1. Ca$_4$Mg$_3$AuF$_{15}$ in P$\bar{6}$2m, #189: ML-r2SCAN maximum longitudinal piezoelectric voltage coefficient 65 mV m/N
2. BaCa$_2$Y$_6$O$_{12}$ in P$\bar{6}$, #174: ML-r2SCAN maximum longitudinal piezoelectric voltage coefficient 11 mV m/N
3. CaZrGe$_2$O$_7$ in C2, #5: ML-r2SCAN maximum longitudinal piezoelectric voltage coefficient 86 mV m/N
4. InNb3(TaO4)6 in R3: ML-r2SCAN maximum longitudinal piezoelectric voltage coefficient 23 mV m/N